A fitted model's guesses for real and hypothetical materials:

formula	space group	system	functional	remark	result
orthorhombic Al₂TiO₅	Cmcm	Rh_Al	ML-r²SCAN with HSE06 band edges	further charges may be stable	transition level above valence band (0/-1) 3.9 eV
FeB-type ZrGe(001)/double perovskite Ca₃WO₆(001)	-	-	ML-r²SCAN+rVV10	this method failed a lab check	work of separation 1.6 J/m²
orthorhombic ZnO(001) surface	Pbca	-	ML-r2SCAN	-	ionization potential 5.9 eV
tetragonal BaCaAu₂(001) surface	P4/mmm	-	ML-r2SCAN	-	work function 2.1 eV